| Crystal | Symmetry | Method | Estimated band gap Eg [eV] |
|---|---|---|---|
| CoPu4S10 | I4/m | ML-HSE06 | 0.0 |
| Li2CuHgF8 | P-1 | ML-HSE06 | 2.1 |
| Cs2O7U2 | C2/m | ML-HSE06 | 3.6 |
| Rb12Mn12GaSb11Se36 | Cm | ML-HSEsol | 1.8 |